Output of a DFT surrogate for materials that may not exist (not first-principles results).

Formula, Space group, Case, Functional, Remark, Ionization potential [eV]
LaLiO2, "I4_1/amd, no. 141", "(100) slab, from the bulk band edges", ML-r2SCAN meta-GGA, -, 4.22
Mo3SnZnHfO11, "P-1, no. 2", "(10-2) slab, from the bulk band edges", ML-r2SCAN+U, -, 5.81
BaGa2O6, P-31m, "(0001) surface, from the bulk band edges", ML-r2SCAN meta-GGA, -, 3.28
Cu2Se (copper(I) selenide), "Pn-3m, no. 224", "(321) slab, from the bulk band edges", ML-r2SCAN meta-GGA, -, 5.18
TlNdSbAsS7, "C2/c, no. 15", "(10-1) slab, from the bulk band edges", ML-r2SCAN+rVV10, 4f levels left out, 5.84
Ba2ZnB2O6, "C2/m, no. 12", "(001) slab, from the bulk band edges", ML-HSE06 hybrid DFT, -, 4.97
Cs3HfF7, Cm, "(010) surface, from the bulk band edges", ML-r2SCAN meta-GGA, -, 6.83
Lu4Ba3O9, "R32, no. 155", "(0001) slab, from the bulk band edges", ML-r2SCAN meta-GGA, -, 2.05
InAlF6, "R-3, no. 148", "(01-12) slab, from the bulk band edges", ML-r2SCAN meta-GGA, -, 11.45
Al2IrO5, P-1, "(100) surface, from the bulk band edges", ML-HSE06 hybrid DFT, -, 6.41
CoGe8Sb14S32, P-1, "(010) surface, from the bulk band edges", ML-HSE06 hybrid DFT, -, 5.72
Sc4HSe4F3, "Pc, no. 7", "(11-3) slab, from the bulk band edges", ML-HSE06 hybrid DFT, -, 6.15
Fr2ZnS2, Ibam, "(110) surface, from the bulk band edges", ML-HSE06 hybrid DFT, -, 3.23
SnSbSe2F, "P-1, no. 2", "(112) slab, from the bulk band edges", ML-r2SCAN+rVV10, -, 5.29
Ba4SN4Cl2, P21/m, "(001) surface, from the bulk band edges", ML-r2SCAN+rVV10, -, 2.72
InAlP2S8, P63/mmc, "(11-20) surface, from the bulk band edges", ML-r2SCAN+rVV10, -, 6.50
MnTiO3 (manganese titanate), "R-3c, no. 167", "(10-10) slab, from the bulk band edges", ML-HSE06 hybrid DFT, -, 6.04
K4Mo2O6S2·3H2O, "C2/c, no. 15", "(001) slab, from the bulk band edges", ML-HSE06 hybrid DFT, -, 6.71
Mg3Te2Se, C2/m, "(310) surface, from the bulk band edges", ML-r2SCAN+rVV10, -, 5.10
melilite-type ZnBa2Ge2OS6, -, "(110) slab, from the bulk band edges", ML-HSE06 hybrid DFT, -, 6.62
Sr2MnSi2O7, P-421m, "(100) surface, from the bulk band edges", ML-r2SCAN meta-GGA, -, 5.60
Y6TeO12, "R-3, no. 148", "(0001) slab, from the bulk band edges", ML-r2SCAN meta-GGA, -, 6.51
Tl2Fr3Cl9, "R-3c, no. 167", "(10-11) slab, from the bulk band edges", ML-r2SCAN+rVV10, -, 7.41
Sr3(PO4)2 (strontium phosphate), "R-3m, no. 166", "(01-12) slab, from the bulk band edges", ML-HSE06 hybrid DFT, -, 7.22
Ga2ScGdBa4Te10, "P-1, no. 2", "(021) slab, from the bulk band edges", ML-r2SCAN+rVV10, -, 4.98
GaNd3O6, "Cmc2_1, no. 36", "(110) slab, from the bulk band edges", ML-r2SCAN meta-GGA, 4f levels left out, 5.29
Cd2CaSrF8, "Pm, no. 6", "(010) slab, from the bulk band edges", ML-r2SCAN meta-GGA, -, 8.36
HgRb4As2, "P2_1/c, no. 14", "(010) slab, from the bulk band edges", ML-r2SCAN+rVV10, -, 2.25
GeO2 (germanium dioxide), "Pbcn, no. 60", "(001) slab, from the bulk band edges", ML-HSE06 hybrid DFT, -, 9.31
TeAlO5P, "P2_1/c, no. 14", "(010) slab, from the bulk band edges", ML-r2SCAN+U, -, 8.07
Ta2NdK3O8, "P2_1/m, no. 11", "(10-1) slab, from the bulk band edges", ML-r2SCAN meta-GGA, 4f levels left out, 4.90